formula	space group	system	method	remark	result
ZnAg$_6$	R$\bar{3}$m, #166	-	ML-r²SCAN	-	E$_{form}$ 0.02 eV per atom
monolayer SnS2 on TaS2	-	-	ML-r2SCAN+rVV10 with HSE06 band edges	this method failed a lab check	n-type Schottky barrier height 1.11 eV
Hf$_2$SiO$_6$	P2$_1$/c, #14	-	ML-r²SCAN	-	r2SCAN electronic dielectric constant 3.99
cubic Li$_2$S(110)/fcc Au(110), lattice match 3	-	-	ML-r2SCAN+rVV10	this method failed a lab check	ideal work of separation 1.18 J/m²
Mo$_9$S$_3$Br$_7$Cl$_{14}$	P1, #1	-	ML-r2SCAN+U	-	predicted band gap 1.94 eV
Nb$_5$CuSr$_2$O$_{10}$	Pma2, #28	absolute temperature 300 K	ML-r²SCAN	-	isotope-pure lattice thermal conductivity (LTC) 7.8 W/(m·K)
Hg$_2$Cu$_3$Nb$_3$Rb$_6$Te$_{22}$	Fddd, #70	-	ML-r²SCAN	-	r2SCAN electronic dielectric constant 9.0
Y$_4$CTeSe$_2$	R3, #146	neutral vacant Se site (Va$_\text{Se}$), Se-rich regime	ML-r²SCAN	-	formation enthalpy 4.75 eV
AlNb$_{12}$As$_3$C$_4$	Pm$\bar{3}$m, #221	(211) slab	an ML model of the study of adsorption in HSE06+D4 (starting from r2SCAN's structures)	-	ΔE_H* (HSE06+D4) -1.27 eV
Mo2N	P-62m	-	ML-r²SCAN	-	predicted band gap 0.00 eV
spinel Co$_2$GeO$_4$	-	(100) slab	ML-r²SCAN	-	VBM depth below vacuum 5.79 eV
SnPtRb$_6$	Amm2, #38	(001) slab	ML-r2SCAN+rVV10	-	surface energy γ 0.13 J/m²